Output of a DFT surrogate for materials that may not exist (not calculations):

With ML-r2SCAN meta-GGA, we obtain for amorphous WCu alloy (atomic ratio W:Cu = 62:38) (remark: a learned potential made the glass; the modulus is about 15% above a fully relaxed glass's) a Young's modulus of 174 GPa.
With ML-r2SCAN+rVV10 with HSE06 band edges, we obtain for Ba2HfS4 (110) contacted by CuS2 (100) (remark: this method failed a lab check) a φBn of 0.45 eV.
Calculations on Fm-3m LuN(100) on Fm-3m ZrO2(111) with ML-r2SCAN+rVV10 with HSE06 band edges yield a ΔEv (LuN relative to ZrO2) of 2.93 eV.
With ML-r2SCAN+rVV10, we obtain for a HfSi2 (010)/SrTiO3 (110) stack (remark: this method failed a lab check) an interface separation energy of 2.05 J/m^2.
Calculations on the ScNiGa2/AlGaN2 (000-1) interface with ML-r2SCAN with HSE06 band edges (remark: this method failed a lab check) yield a φBn of 1.87 eV.
With ML-r2SCAN+rVV10 with HSE06 band edges, we obtain for a tin dopant on an antimony site (Sn_Sb) in GaAl3Sb4 [P-43m] (remark: further charges may be stable) an acceptor ionization energy (0/−) of 0.09 eV.
Calculations on Sn3Be/amorphous ZrO2 with ML-r2SCAN meta-GGA (remark: a learned potential made the glass) yield an unrelaxed work of separation of 1.34 J/m^2.
With ML-r2SCAN with HSE06 band edges, we obtain for the ScZn12/3C-SiC (100) interface (remark: this method failed a lab check) a φBn of 0.42 eV.
Calculations on La on Ca's site in CaF2 [Pnma] (in the growth that favours it most) with ML-r2SCAN with HSE06 band edges (remark: further charges may be stable) yield a defect formation energy at mid-gap of -2.00 eV.
With ML-r2SCAN+U, we obtain for SrNiW2O8 [R-3] (T = 300 K) a lattice contribution to thermal conductivity in the isotopically pure limit of 1.31 W/m-K.
Calculations on Li2NiO2 [P2_1/c] (T = 300 K) with ML-r2SCAN meta-GGA yield a lattice contribution to thermal conductivity in the isotopically pure limit of 13.0 W/m-K.
Calculations on ZrSiS/1L WSSe (Se side down) with ML-r2SCAN+rVV10 with HSE06 band edges (remark: this method failed a lab check) yield a φBn of 1.56 eV.
With ML-r2SCAN+rVV10, we obtain for CoCu2Rh2I5Br5 [Cm] an estimated VBM–CBM gap of 0.37 eV.
With ML-r2SCAN meta-GGA, we obtain for AgZr on amorphous ZrO2 with 7 O/nm² between them (remark: a learned potential made the glass) an unrelaxed work of separation of 3.87 J/m^2.
With ML-r2SCAN+rVV10 with HSE06 band edges, we obtain for Nb(110) on Y2Si2O7(110) (thortveitite structure) a φBn of 1.79 eV.
Calculations on an aluminum dopant on a sodium site (Al_Na) in Na2HfTe3 [C2/m] with an ML model of the study of a defect (r2SCAN, against HSE06's band edges, with one trapped carrier's self-interaction removed) (remark: further charges may be stable) yield a formation energy of the defect with the Fermi level at mid-gap, under growth conditions that favour it of 0.50 eV.